ML estimates for materials that may not exist (not calculations).

ML-r2SCAN meta-GGA run on CsScF4 [P-62m] (remark: without LO-TO splitting) finished: highest optical phonon frequency at Γ = 562 1/cm